Estimates from a network trained on simulations for materials that may not exist.

Calculations on KMg2Rb2Cl7 in C2/m with ML-DFT-HSE06 yield an estimated energy gap of 6.24 eV.